Estimated by a model fitted to DFT

According to surrogate HSE06, a nearest-neighbor pair of W at a Zr site and Li in place of one Zr atom in monoclinic ZrO2 [P21/c] has a complex binding energy with E_F at the host's own trapped hole's level of -0.19 eV.

According to estimated HSE06, interstitial vanadium paired with Te replacing As in CuAu-I ordered In0.5Ga0.5As (atomically ordered alloy) (remark: shallow levels aren't counted) has a transition level above valence band (+2/0) of 0.59 eV.

At the estimated HSE06 level, a complex of Sn occupying one In site and a single Cu interstitial at nearest-neighbour separation in zinc-blende InP [F-43m] shows a binding energy for E_F pinned at mid-gap of -0.32 eV.

At the surrogate HSE06 level, Ba occupying one Ga site adjacent to a single Ba atom replacing Ga in β-Ga2O3 [C2/m] shows a binding energy, neutral complex from neutral partners of 0.92 eV.

At the surrogate HSE06 level, Li on Al's site next to Zn on Al's site in sapphire (Al2O3) shows a E_B (neutral) of 0.54 eV.

At the estimated HSE06 level, P substituting for Si adjacent to Be occupying one C site in 4H-SiC [P63mc] shows a binding energy at E_F = mid-gap of 1.96 eV.

At the ML-r2SCAN level, Ge(i) in charge state 0 in orthorhombic YF3 shows a diffusion barrier of 0.72 eV.

According to ML-predicted HSE06, the Mn-on-Hf substitution directly beside the Ba-on-Hf substitution in monoclinic HfO2 [P21/c] has a binding energy (positive if they attract) (Ba_Hf(-2) + Mn_Hf(0) → Ba_Hf–Mn_Hf(-2)) of 0.76 eV.

At the ML-HSE06 level, interstitial Cr next to interstitial Cr in silicon (remark: shallow levels aren't counted) shows a E(+2/+1) − E_VBM of 0.51 eV.

At the ML-r2SCAN level, the -5 state of Ag_Ga + V_Ga complex in GaAs (zinc-blende) shows a rate-limiting migration barrier of 1.95 eV.

According to estimated HSE06, a complex of substitutional K on the Mo sublattice and a Cr atom at an interstitial site in 2H-MoS2 has a binding energy of the -1 complex of 2.44 eV.

At the estimated HSE06 level, In occupying one Zn site with the Si-on-S substitution as its nearest neighbour in zinc-blende ZnS shows an association energy for In_Zn(+1) + Si_S(-2) → In_Zn–Si_S(-1) of 1.46 eV.